Neural-network predictions for real and hypothetical materials (not calculations)

- R-3m GaGeTe(0001) deposited on Pnna GeAsSe(001): ML-r²SCAN+rVV10 (remark: this method failed a lab check) ideal work of separation (W_sep) 0.23 J/m²
- Fm-3m TaN(100) deposited on R-3c Ti2O3(01-12): ML-r²SCAN+rVV10 (remark: this method failed a lab check) ideal work of separation (W_sep) 2.25 J/m²
- I-42d AgAlSe2(110) deposited on I-42d CuInS2(110): ML-r²SCAN+rVV10 (remark: this method failed a lab check) ideal work of separation (W_sep) 1.13 J/m²
- P6_3/mmc MnSb(10-10) deposited on Fd-3m YPt2(110): ML-r²SCAN+rVV10 (remark: this method failed a lab check) ideal work of separation (W_sep) 2.32 J/m²